Machine-learning estimates, not calculations

Ba2In2O5(100) covered by KPrS2(10-14) by ML-estimated r2SCAN+rVV10 -> ideal work of separation 1.08 J m-2
Fd-3m Ti2C(100) on P63/mmc PtSb(10-11) by ML-estimated r2SCAN+rVV10 -> ideal work of separation 3.11 J m-2
GaAs(110) covered by NbGa3(112) by ML-estimated r2SCAN+rVV10 (remark: this method failed a lab check: work of separation) -> ideal work of separation 1.29 J m-2
CaZn2As2(0001) covered by RuAl(111) by ML-estimated r2SCAN+rVV10 (remark: this method failed a lab check: work of separation) -> ideal work of separation 3.47 J m-2
MgCl2(0001) covered by Ir4Si5(10-1) by ML-estimated r2SCAN+rVV10 (remark: this method failed a lab check: work of separation) -> ideal work of separation 0.24 J m-2
Fm-3m HfC(100) on Pm-3n Cr3Si(100) by ML-estimated r2SCAN+rVV10 -> ideal work of separation 3.84 J m-2
Im-3m Fe(100) on Fm-3m TaC(100) by ML-estimated r2SCAN+rVV10 -> ideal work of separation 3.01 J m-2
FeAs2(010) covered by CoSi2(110) by ML-estimated r2SCAN+rVV10 (remark: this method failed a lab check: work of separation) -> ideal work of separation 2.38 J m-2
Th2N2Te(101) covered by TaB2(10-11) by ML-estimated r2SCAN+rVV10 (remark: this method failed a lab check: work of separation) -> ideal work of separation 0.96 J m-2
SrCl2(111) covered by Al5C3N(0001) by ML-estimated r2SCAN+rVV10 -> ideal work of separation 0.26 J m-2
Sn(110) covered by PaIr3(111) by ML-estimated r2SCAN+rVV10 -> ideal work of separation 2.94 J m-2
Cmcm BaPd(010) on Fm-3m PbTe(100) by ML-estimated r2SCAN+rVV10 (remark: this method failed a lab check: work of separation) -> ideal work of separation 0.92 J m-2
GeAsSe(001) covered by cubic La(100) by ML-estimated r2SCAN+rVV10 (remark: this method failed a lab check: work of separation) -> ideal work of separation 2.6 J m-2
Cu2ZnGeTe4(001) covered by MgSiAs2(001) by ML-estimated r2SCAN+rVV10 -> ideal work of separation 1.06 J m-2
BaSnO3(110) covered by rhombohedral CuAlO2(01-12) by ML-estimated r2SCAN+rVV10 -> ideal work of separation 1.65 J m-2
tetragonal GeO2(100) covered by Tm2O2S(01-11) by ML-estimated r2SCAN+rVV10 -> ideal work of separation 0.77 J m-2
BAs(111)B covered by Zr3AlN(001) by ML-estimated r2SCAN+rVV10 (remark: this method failed a lab check: work of separation) -> ideal work of separation 2.98 J m-2
ScS(100) covered by YZn(111) by ML-estimated r2SCAN+rVV10 -> ideal work of separation 1.29 J m-2
Cu3NbSe4(100) covered by tetragonal PbTiO3(100) by ML-estimated r2SCAN+rVV10 -> ideal work of separation 0.97 J m-2
Ce(001) on C-ended Ti3AlC(111) (antiperovskite structure) by ML-estimated r2SCAN+rVV10 (remark: this method has passed no lab check, and failed one on pairs that react) -> ideal work of separation 3.44 J m-2
Co2B(110) covered by Mo2N(001) by ML-estimated r2SCAN+rVV10 -> ideal work of separation 3.93 J m-2
VB2(10-12) covered by CoGe(110) by ML-estimated r2SCAN+rVV10 -> ideal work of separation 4.16 J m-2
TiS2(0001) covered by AlN(0001)A by ML-estimated r2SCAN+rVV10 -> ideal work of separation 1.46 J m-2
RbSmS2(0001) covered by Ta2C(0001) by ML-estimated r2SCAN+rVV10 (remark: this method failed a lab check: work of separation) -> ideal work of separation 0.4 J m-2